Task: estimate the ML-r2SCAN+rVV10 result for CdIn2Hg2Se6 in P21/m.
Answer: modulus of elasticity in shear 13.4 GPa

Q: What does ML-r2SCAN+rVV10 give for ZnInAsSe3 in Pmn21, orthorhombic?
A: The electron band mass is 0.43 m0.

Task: estimate the ML-r2SCAN+rVV10 result for amorphous Hf43Y36Al21 oxide (remark: a learned potential made the glass).
Answer: ΔE_form -3.70 eV per atom

Task: estimate the ML-DFT-HSE06 result for K10La2Sm3Al5O20 in C2, monoclinic (remark: 4f levels left out).
Answer: estimated energy band gap 5.17 eV